# Values estimated by a neural network (not simulated directly)

Crystal	Space group	Theory	Absorptive part of the interband relative permittivity at 1.5 eV
trigonal BaYPt$_{2}$Ni$_{2}$	No. 164	ML-r2SCAN	20.6
monoclinic TiSc$_{6}$Mo$_{2}$	No. 12	ML-r2SCAN	24.2
rhombohedral YCuAl$_{6}$	No. 166	ML-r2SCAN	41.0
hexagonal Sc$_{6}$AlAs$_{2}$Se$_{3}$	No. 194	ML-r2SCAN	12.5